- CdLuPSe₂Sr (space group No. 63): ML-r2SCAN+rVV10 cohesive energy (E_coh) 4.36 eV atom⁻¹